At the ML-r²SCAN+rVV10 shifted to the HSE06 gap level, RbNa3SnSb2Au2 (F-43m, cubic) shows a predicted E_onset − E_g of 0.17 eV.
According to ML-r²SCAN, the (1 0 0) face of SrTi2O5 (Pnma, orthorhombic) has a mean in-plane tensile surface stress of 0.4 N/m.
According to ML-r²SCAN+rVV10, NaB(SH)4 (P21/c, monoclinic) has a conduction-band density-of-states effective mass of 2.4 m_e.
According to ML-HSE06, neutral V_{O} in NaGeNO5 (C2/c, monoclinic) has a change in total cell magnetization due to one vacancy of 0.00 Bohr magnetons.